Machine-learning estimates, not calculations

Task: estimate the surrogate HSE06 result for gallium-site carbon adjacent to the lithium interstitial (C_Ga–Li_i) in GaN (gallium nitride).
Answer: complex binding energy (neutral pair from neutral constituents, positive = bound) 0.95 eV